{"compound": "silicon/gallium arsenide interface on Ge(110)", "method": "ML-HSE06 with spin–orbit coupling", "remark": "this method failed a lab check", "hole barrier from the first layer into the second [eV]": -0.1}
{"compound": "F-43m ScNiSb(110) on I-42m Cu2WS4(001)", "method": "ML-r2SCAN+rVV10", "remark": "this method failed a lab check", "work of separation [J/m²]": 0.8}
{"compound": "ZnSr₂Ge₂O₇ melilite", "method": "ML-r2SCAN", "electron effective mass [electron masses]": 0.4}
{"compound": "triclinic Tm₂SiO₇C", "space_group": "No. 1", "system": "T = 300 K", "method": "ML-r2SCAN", "isotopically pure lattice thermal conductivity [W/(m K)]": 4}